Surrogate-model predictions

Q: What does surrogate HSE06 give for the Va_As-Sr_Al complex in aluminium arsenide (remark: shallow levels aren't counted)?
A: The (2+/0) level's depth below the conduction band minimum is 1.48 eV.